Estimates, from a fitted model

# ML-estimated point of fusion [kelvins]; ML-estimated volume per atom [Å³]; ML-estimated coefficient of linear thermal expansion [10⁻⁶/K]; ML-estimated bulk modulus B [gigapascals]; ML-estimated Debye temperature [kelvin]
MoCa2O5: 1593, 14.37, 12, 71, 409
K3PO3: 1073, 18.53, 30, 30.7, 304
CdAg2GeSe4: 1073, 25.8, 5.2, 49.5, 179
La2MnS5: 1684, 22.6, 12, 67, 282
RuS0.1568O1.8032 [Pa-3]: 1651, 10.09, 6.9, 267, 553
scandium iodide: 1009, 38.3, 25, 13.9, 134
La2P2PdO10: 1583, 13.69, 8, 93, 387
ErAu3: 1628, 18.97, 15, 117, 187